Estimated by a model fitted to DFT

Task: estimate the ML-predicted r2SCAN+rVV10 result for P63/mmc Ti(10-10) on Cmcm Fe3Al2Si4(010).
Answer: work of separation per unit area 4.4 J/m²

Task: estimate the ML-predicted r2SCAN+rVV10 result for an Ac(100)/GaP(110) stack (remark: this method failed a lab check: work of separation).
Answer: work of separation per unit area 1.8 J/m²

Q: What does ML-predicted r2SCAN+rVV10 give for a LaRh(010)/Nb$_{2}$C(011) stack?
A: The work of separation per unit area is 2.3 J/m².

Q: What does ML-predicted r2SCAN+rVV10 give for a cubic La(111)/Ir(111) stack?
A: The work of separation per unit area is 4.5 J/m².

Q: What does ML-predicted r2SCAN+rVV10 give for a K(110)/TaN(10−11) (ε-TaN structure) stack (remark: this method has passed no lab check, and failed one on pairs that react)?
A: The interface separation energy is 1.1 J/m².

Q: What does ML-predicted r2SCAN+rVV10 give for a RuAl(110)/ThO$_{2}$(110) (fluorite structure) stack (remark: this method failed a lab check: a work of adhesion's change between two substrates)?
A: The interface separation energy is 1.3 J/m².

Task: estimate the ML-predicted r2SCAN+rVV10 result for a Ni$_{3}$Si(111)/La$_{2}$O$_{2}$S(0001) stack (remark: this method failed a lab check: work of separation).
Answer: work of separation per unit area 1.4 J/m²

Q: What does ML-predicted r2SCAN+rVV10 give for an Os(0001)/N-terminated TaN(11−21) (ε-TaN structure) stack (remark: this method has passed no lab check, and failed one on pairs that react)?
A: The interface separation energy is 3.2 J/m².

Q: What does ML-predicted r2SCAN+rVV10 give for a LaRu$_{2}$(100)/La$_{2}$Sn$_{2}$O$_{7}$(100) stack (remark: this method failed a lab check: work of separation)?
A: The work of separation per unit area is 4 J/m².

Q: What does ML-predicted r2SCAN+rVV10 give for a TiAl$_{3}$(112)/NaHoS$_{2}$(0001) stack (remark: this method failed a lab check: work of separation)?
A: The work of separation per unit area is 0.5 J/m².

Task: estimate the ML-predicted r2SCAN+rVV10 result for P-6m2 WC(10-10) on P4132 Nb3Al2C(100).
Answer: work of separation per unit area 4 J/m²

Task: estimate the ML-predicted r2SCAN+rVV10 result for Fm-3m NbC(100) on Pm-3m ZrRh3(110).
Answer: work of separation per unit area 3.4 J/m²

Task: estimate the ML-predicted r2SCAN+rVV10 result for a Ca(001)/Al-terminated Nb$_{2}$AlC(0001) (211 MAX structure) stack (remark: this method has passed no lab check, and failed one on pairs that react).
Answer: interface separation energy 1.8 J/m²

Task: estimate the ML-predicted r2SCAN+rVV10 result for a SrSn(111)/SmSI(0001) stack (remark: this method failed a lab check: work of separation).
Answer: work of separation per unit area 0.4 J/m²

Task: estimate the ML-predicted r2SCAN+rVV10 result for a RbCl(100)/monoclinic HfO$_{2}$(11-1) stack.
Answer: work of separation per unit area 0.5 J/m²

Q: What does ML-predicted r2SCAN+rVV10 give for an AcH$_{2}$(111)/TiB(001) stack?
A: The work of separation per unit area is 1.9 J/m².

Q: What does ML-predicted r2SCAN+rVV10 give for Ga(010) on NaCl(001) (rock salt structure) (remark: this method failed a lab check: a work of adhesion's change between two substrates)?
A: The interface separation energy is 0.3 J/m².

Task: estimate the ML-predicted r2SCAN+rVV10 result for a PbZrO$_{3}$(001)/Mg$_{2}$NF(001) stack.
Answer: work of separation per unit area 2.6 J/m²

Task: estimate the ML-predicted r2SCAN+rVV10 result for a MgAu(100)/Ca$_{2}$Ge(001) stack (remark: this method failed a lab check: work of separation).
Answer: work of separation per unit area 1.7 J/m²

Task: estimate the ML-predicted r2SCAN+rVV10 result for a CoSi$_{2}$(111)/HfN(100) stack.
Answer: work of separation per unit area 2.6 J/m²

Task: estimate the ML-predicted r2SCAN+rVV10 result for a Ca(001)/Ta-terminated TaN(0001) (tungsten carbide structure) stack (remark: this method has passed no lab check, and failed one on pairs that react).
Answer: interface separation energy 2.5 J/m²

Task: estimate the ML-predicted r2SCAN+rVV10 result for a Ti$_{2}$N(110)/Ba$_{2}$ZrO$_{4}$(110) stack (remark: this method failed a lab check: work of separation).
Answer: work of separation per unit area 1.9 J/m²

Q: What does ML-predicted r2SCAN+rVV10 give for a LuMg(100)/W$_{2}$B(001) stack?
A: The work of separation per unit area is 3.7 J/m².

Task: estimate the ML-predicted r2SCAN+rVV10 result for P-4m2 AlInP2(112) [zincblende (110)] on Pnma BaH2(100).
Answer: work of separation per unit area 1.2 J/m²

Task: estimate the ML-predicted r2SCAN+rVV10 result for an Ir(100)/Y$_{5}$Si$_{3}$(10-10) stack.
Answer: work of separation per unit area 5.5 J/m²

Q: What does ML-predicted r2SCAN+rVV10 give for Fd-3m CoCr2O4(110) on Pbam Bi2Al4O9(100)?
A: The work of separation per unit area is 1.5 J/m².

Task: estimate the ML-predicted r2SCAN+rVV10 result for R-3m HgIn(01-12) on R-3m RbTmS2(10-14) (remark: this method failed a lab check: work of separation).
Answer: work of separation per unit area 0.7 J/m²

Q: What does ML-predicted r2SCAN+rVV10 give for a Zr$_{2}$InN(0001)/ZnSe$_{2}$(110) stack (remark: this method failed a lab check: work of separation)?
A: The work of separation per unit area is 3.7 J/m².

Q: What does ML-predicted r2SCAN+rVV10 give for a Cu$_{2}$GeTe$_{3}$(101)/CaSO$_{4}$(001) stack (remark: this method failed a lab check: work of separation)?
A: The work of separation per unit area is 0.3 J/m².

Task: estimate the ML-predicted r2SCAN+rVV10 result for a Tb(0001)/Ti$_{3}$SiC$_{2}$(10-12) stack.
Answer: work of separation per unit area 3.3 J/m²

Task: estimate the ML-predicted r2SCAN+rVV10 result for a Cu$_{3}$Au(110)/TiAl$_{3}$(112) stack.
Answer: work of separation per unit area 2.9 J/m²

Q: What does ML-predicted r2SCAN+rVV10 give for V(110) on YF3(111) (β-YF3 structure) (remark: this method failed a lab check: a work of adhesion's change between two substrates)?
A: The interface separation energy is 1.1 J/m².